According to ML-r2SCAN, Nb2Bi6Pd8Au (space group P-6) has a rms Fermi velocity of 3.89 ×10⁵ m/s.
According to ML-r²SCAN+rVV10, O-ended PtCoO2(0001) with a CuAu(101) overlayer (remark: this method failed a lab check) has a work of adhesion (at most twice the metal's surface energy) of 2.32 J/m².
At the ML-r2SCAN level, Hg3VSe2S2 (space group Cmm2) shows a vibrational free energy (200 K) of -13.4 meV/atom.
At the ML-r2SCAN level, PdHfO4 (space group Cmmm) shows a cohesive energy of 5.72 eV/atom.
According to ML-r2SCAN, IrRhAl (space group P63/mmc) has a reflectance (450 nm) of 59.3 %.
At the ML-r2SCAN level, ScMgCu4Ca2 (space group P4/mmm) shows a wavelength (dip in reflectance) of 465 nm.
According to ML-r2SCAN, NaZnSiO3(OCl) (space group Pmm2) has a highest longitudinal phonon frequency at gamma of 1154 cm-1.
At the ML-r²SCAN+rVV10 level, AgCd2YSe2Te2 (space group C2/c) shows a mean sound speed of 1.78 km/s.
According to ML-r²SCAN+rVV10, Y6Ge2AsSe3 (space group C2/m) has an interband ε2 (1.5 eV) of 9.7.
According to ML-r2SCAN, Hf2Pd3P3 (space group Pnma) has a hydrostatic bulk modulus of 165 GPa.
At the ML-r2SCAN level, Hf3TaC4 (space group R-3m) shows an interband ε2 (1.25 eV) of 9.2.
According to ML-r²SCAN+U, Al2SiO5 (space group Pm) has a zero point energy of 98 meV/atom.